Task: estimate the ML-r²SCAN+D3 result for amorphous Ge24As15S61 (remark: a learned potential made the glass).
Answer: estimated band gap excluding tail states 2.2 eV